Estimates from a network trained on simulations for real and hypothetical materials (not first-principles results):

K6HgCl8 (R-3) / ML-r²SCAN shifted to the HSE06 gap / estimated absorption onset relative to the band gap 0.239 eV
LaNa2Cu (P4mm) / ML-r²SCAN / stiffness coefficient c11 34 GPa
Hf2Ru4SnGe (P-62m) / ML-r²SCAN / average interband ε₂ between 800 and 2500 nm 19.1
Mg4AsSe3 (P-1) / ML-r²SCAN+rVV10 / Young's modulus E 73 GPa
Na6SiGe3Ir32 (Cmmm) / ML-r²SCAN+rVV10 / energy of cohesion 6.29 eV/atom
K3Mn2SbTe6 (C2/m) / ML-r²SCAN+rVV10 / Js 0.257 T
La11InAg2Te8 (Cmmm) / ML-r²SCAN / negative ratio of transverse to axial strain 0.302
ScNb2Sn9 (P4/mmm) / ML-r²SCAN / CIE L* 82.5
Al2PdIn4 (I4/mmm) / ML-r²SCAN / Debye-averaged speed of sound 1.96 km s⁻¹
Ta3Mn2Rh (P4/mmm) / ML-r²SCAN / imaginary dielectric function ε2 (interband only) at 0.5 eV 53
Ca2CoGa4Au2 (I4/mmm) / ML-r²SCAN / energy of cohesion 3.48 eV/atom
Ba3Co4O9 (R32) / ML-r²SCAN / maximum longitudinal piezoelectric stress coefficient 0.14 C/m2
GdBi17Sb6Se36 (Pm) / ML-r²SCAN+rVV10 and r²SCAN / stabilisation energy of the hole polaron 23.2 meV
Zn2FeAsO6 (Cm) / ML-r²SCAN+U / maximum phonon gap 6 cm-1
Pd5NiZn4 (Immm) / ML-r²SCAN / imaginary dielectric function ε2 (interband only) at 0.5 eV 69
ScRu5Nb4 (P2/m) / ML-r²SCAN / imaginary dielectric function ε2 (interband only) at 2 eV 29.5